Read every value below as a machine-learned estimate of what the stated method would give, not as a calculation or measurement. Some random noise has been added.

With ML-estimated HSE06, the complex binding energy (neutral defects, energy released on pairing) for the Al<sub>i</sub>–Hf<sub>i</sub> center in Ge is about 1.09 eV.
The ML-estimated HSE06 binding energy (positive if they attract) (between neutral defects) for a nearest-neighbor Pd$_{i}$–Na$_{Si}$ pair in zinc-blende SiGe (No. 216, ordered alloy) is 2.34 eV.
Within the ML-estimated HSE06 approximation, the pairing energy for neutral pair from neutral constituents (positive = bound) for Mo on Si's site next to Pd on Si's site in diamond cubic Si (Fd-3m) takes the value about 0.5 eV.
The interstitial detachment energy (cost of moving the added interstitial far from the cluster, all species neutral) that ML-estimated HSE06 assigns to the As4V cluster in diamond-cubic Ge (Fd-3m) after capturing the sulfur interstitial is 0.62 eV.
